# Output of a DFT surrogate for known or invented materials (not first-principles results)

[ML-HSE06] Cu1 H1 O5 Se1 Tl1 (P2₁/m): electronic zero-frequency reflectivity R(0) = 0.09
[ML-HSE06] BaH4VO(PO4)4 (P4212): electronic zero-frequency reflectivity R(0) = 0.054
[ML-HSE06] Al3O7 (C2/c): electronic zero-frequency reflectivity R(0) = 0.058
[ML-r2SCAN] Be4 In2 O7 (P6₃/mmc): electronic zero-frequency reflectivity R(0) = 0.09
[ML-r2SCAN and HSE06] Ag1 Ga6 Ge3 Nb1 O16 (Pcca): electronic zero-frequency reflectivity R(0) = 0.11
[ML-r2SCAN] K3In2Te4 (P-1): electronic zero-frequency reflectivity R(0) = 0.16
[ML-HSE06] Ag1 Se2 Y1 (P2₁2₁2₁): electronic zero-frequency reflectivity R(0) = 0.21
[ML-r2SCAN] Bi1 Nb7 O19 (P6̄c2): electronic zero-frequency reflectivity R(0) = 0.18
[ML-r2SCAN and r2SCAN+rVV10] In1 Sb1 Se3 (P2₁/m): electronic zero-frequency reflectivity R(0) = 0.31
[ML-r2SCAN+U and HSE06] Bi3 P2 S8 (P2₁/c): electronic zero-frequency reflectivity R(0) = 0.22
[ML-r2SCAN] N5 Rb1 (P2₁/c): electronic zero-frequency reflectivity R(0) = 0.045
[ML-HSE06] ZnTiO3 (P63/mmc): electronic zero-frequency reflectivity R(0) = 0.14
[ML-r2SCAN+rVV10 and HSE06] CsSrLuI6 (P-1): electronic zero-frequency reflectivity R(0) = 0.08
[ML-HSE06] Ag2MgPbS4 (I-42m): electronic zero-frequency reflectivity R(0) = 0.19
[ML-r2SCAN] Hf2 O6 Pb1 Sr1 (Pmn2₁): electronic zero-frequency reflectivity R(0) = 0.14
[ML-r2SCAN] monoclinic LaVO₄: electronic zero-frequency reflectivity R(0) = 0.12
[ML-HSE06] hexagonal perovskite Ba₃MgSb₂O₉: electronic zero-frequency reflectivity R(0) = 0.09
[ML-r2SCAN] Ca1 Si1 Sr1 (Pnma): electronic zero-frequency reflectivity R(0) = 0.31
[ML-HSE06] La2ZnMnO6 (R-3): electronic zero-frequency reflectivity R(0) = 0.16
[ML-r2SCAN] Ba2FeTaO6 (I4/m): electronic zero-frequency reflectivity R(0) = 0.16
[ML-HSE06] BaCuV2O7 (P-1): electronic zero-frequency reflectivity R(0) = 0.10
[ML-r2SCAN] Cl1 Ga1 O2 (Pmc2₁): electronic zero-frequency reflectivity R(0) = 0.08
[ML-HSE06] O4 P1 Y1 (P6₂22): electronic zero-frequency reflectivity R(0) = 0.057
[ML-r2SCAN] Ga4 O5 (R3̄m): electronic zero-frequency reflectivity R(0) = 0.12
[ML-r2SCAN] Mg1 Na2 S4 Sn1 (P4̄2m): electronic zero-frequency reflectivity R(0) = 0.11
[ML-r2SCAN+U and HSE06] Fe5 K1 O26 W6 (R3m): electronic zero-frequency reflectivity R(0) = 0.09
[ML-r2SCAN] O4 P1 Pr1 (I4₁/amd): electronic zero-frequency reflectivity R(0) = 0.08
[ML-r2SCAN] Ca1 N4 S2 Sr7 (P2₁): electronic zero-frequency reflectivity R(0) = 0.16
[ML-HSE06] Ba2 F8 Si1 (C2/m): electronic zero-frequency reflectivity R(0) = 0.033
[ML-HSE06] Be1 O3 Pd1 (P2₁/c): electronic zero-frequency reflectivity R(0) = 0.21
[ML-HSE06] As4 Ba2 H1 In1 O14 (P1̄): electronic zero-frequency reflectivity R(0) = 0.07
[ML-r2SCAN+U and HSE06] Mn1 O3 Ta1 (Pnma): electronic zero-frequency reflectivity R(0) = 0.17